ML estimates for known or invented materials (not simulated directly)

With ML-DFT (r2SCAN), we obtain for the (20-1) surface of RhPdZn4 (C2/m) a surface energy of 1.32 J/m2. Calculations on Bi₇Eu₉O₁₆S₈ (413) (#38) with ML-DFT (r2SCAN) yield a surface energy of 0.67 J/m2. Calculations on the (10-1) surface of Li8GaSc4HSn6BO26F (P1) with ML-DFT (r2SCAN) yield a surface energy of 1.12 J/m2. Calculations on Al₈Cu₄Th (110) (#139) with ML-DFT (r2SCAN) yield a surface energy of 1.34 J/m2. Calculations on Co₃Mn₂Si (10-10) (#164) with ML-DFT (r2SCAN) yield a surface energy of 2.68 J/m2. With ML-DFT (r2SCAN), we obtain for Zr₅Si₂SbO (001) (#63) a surface energy of 1.60 J/m2. Calculations on In₃ZnLa₃ (110) (#12) with ML-DFT (r2SCAN) yield a surface energy of 0.89 J/m2. With ML-DFT (r2SCAN), we obtain for the (102) surface of NiZnGa4 (I4/mcm) a surface energy of 0.91 J/m2. With ML-DFT (r2SCAN), we obtain for Ni₃Cu₃Ba₄Sb₁₀ (112) (#115) a surface energy of 0.59 J/m2. Calculations on the (310) surface of Pb3OTe (C2/m) with ML-DFT (r2SCAN) yield a surface energy of 0.18 J/m2. Calculations on the (10-12) surface of LiSrGaF6 (P-31c) with ML-DFT (r2SCAN) yield a surface energy of 0.58 J/m2. Calculations on TiIn₂Ag (001) (#123) with ML-DFT (r2SCAN) yield a surface energy of 1.01 J/m2. Calculations on CdAg₂GeTe₄ (101) (#82) with ML-DFT (r2SCAN) yield a surface energy of 0.28 J/m2. Calculations on Ca₂Bi₂P₃O₁₂Cl (210) (#8) with ML-DFT (r2SCAN) yield a surface energy of 0.64 J/m2. With ML-DFT (r2SCAN), we obtain for Pb₃SiS₂ (103) (#71) a surface energy of 0.22 J/m2. With ML-r2SCAN+rVV10, we obtain for the (01-13) surface of SbN (antimony mononitride) (#156) a surface energy of 0.30 J/m2. With ML-DFT (PBEsol), we obtain for the (112) surface of ThHf2Si2C (P4/mmm) a surface energy of 1.80 J/m2. With ML-r2SCAN+rVV10, we obtain for the (01-18) surface of NdScS2F2 (R-3m) a surface energy of 0.79 J/m2. Calculations on Cu₃HgSe₄ (100) (#5) with ML-DFT (r2SCAN) yield a surface energy of 0.34 J/m2. Calculations on the (10-11) surface of Lu5Pt3 (P63/mcm) with ML-DFT (r2SCAN) yield a surface energy of 1.26 J/m2. With ML-DFT (PBEsol), we obtain for MoAuN₂ (10-10) (#194) a surface energy of 2.07 J/m2. With ML-DFT-LDA, we obtain for Zn₂CuMg₂SrSi₃ (101) (#63) a surface energy of 1.05 J/m2. With ML-DFT (r2SCAN), we obtain for Co₄Cu₃Ge (001) (#123) a surface energy of 1.86 J/m2. With ML-DFT (r2SCAN), we obtain for Tb₄Mg (301) (#127) a surface energy of 1.02 J/m2.